CdZnTe2 (001) covered by ZrGe | ML-r²SCAN | specific interfacial energy: 0.54 J m-2
monolayer Sb2Te3 on Bi(01-12) | ML-r2SCAN+rVV10 with HSE06 band edges (remark: this method failed a lab check) | electron injection barrier: -0.15 eV
Sr2ScPuO6 (Fm-3m) | ML-HSE | predicted energy band gap: 3.10 eV
β-(Al0.75Ga0.25)2O3/β-AlIn0.5Ga0.5O3 interface, pseudomorphic on β-Ga2O3(−201) | an ML model of a dielectric-dependent hybrid with spin–orbit coupling (remark: this method failed a lab check) | CBM of β-AlIn0.5Ga0.5O3 relative to β-Al1.5Ga0.5O3: -0.93 eV
H2O4ScTl (12-1) (Pm) | ML-r2SCAN+rVV10 | surface energy: 0.96 J m-2
Cr (110) on Ca3SiO (001) | ML-r2SCAN+rVV10 with HSE06 band edges (remark: this method failed a lab check) | electron injection barrier: 0.77 eV
TaFe (Pm-3m) | ML-r²SCAN (remark: without LO-TO splitting) | highest Γ-point phonon frequency: 198 cm-1
ZnZrN2 (P3m1), Al on Zr's site | ML-r2SCAN with HSE06 band edges (remark: further charges may be stable) | ε(0/1−) − Ev: 0.08 eV
magnesium aluminate (Pnma), Al antisite on the Mg site (Al(Mg)) | ML-HSE (remark: further charges may be stable) | ε(0/1−) − Ev: 6.32 eV
Pd (111) on an AlN (11−20) (wurtzite type) substrate | ML-r2SCAN+rVV10 with HSE06 band edges | electron injection barrier: 3.43 eV
CaGaGe2Ir3 (R3m) | ML-r²SCAN | rigidity modulus: 60 GPa
GaAsSb (Sb fraction 0.0625)/Al0.9375Ga0.0625As0.6875Sb0.3125 interface, pseudomorphic on In0.375Ga0.625As(001) | ML-HSE06 with spin–orbit coupling (remark: this method failed a lab check) | VBM of GaAs0.9375Sb0.0625 relative to Al0.9375Ga0.0625As0.6875Sb0.3125: 0.28 eV
β-AlIn0.25Ga0.75O3/β-Al0.5In0.25Ga1.25O3 on β-Ga2O3(010) | an ML model of a dielectric-dependent hybrid with spin–orbit coupling (remark: this method failed a lab check) | VBM of β-AlIn0.25Ga0.75O3 relative to β-Al0.5In0.25Ga1.25O3: -0.18 eV
melt-quenched amorphous B43N53H4 (ρ = 2.595 g/cm³) | ML-r2SCAN+rVV10 (remark: a learned potential made the glass) | Young's modulus: 271 GPa
Cu3InNi4 (Pmma) | ML-r²SCAN | ΔEf: 0.01 eV/atom
AlGaN2 (000-1) covered by V5Si3 | ML-r2SCAN with HSE06 band edges (remark: this method failed a lab check) | electron injection barrier: 1.58 eV